# Properties predicted by machine learning (not calculations)

- 1L-GaTe contacted by NiTe2: ML-r2SCAN+rVV10 with HSE06 band edges (remark: this method failed a lab check) electron barrier height 0.92 eV
- 1L-SnSe2 contacted by VN (100): ML-r2SCAN+rVV10 with HSE06 band edges (remark: this method failed a lab check) electron barrier height 0.04 eV
- 1L-Bi2Se3 contacted by Cd (10-10): ML-r2SCAN+rVV10 with HSE06 band edges (remark: this method failed a lab check) electron barrier height -0.84 eV
- 1L-HfSe2 contacted by Au (110): ML-r2SCAN+rVV10 with HSE06 band edges (remark: this method failed a lab check) electron barrier height 0.23 eV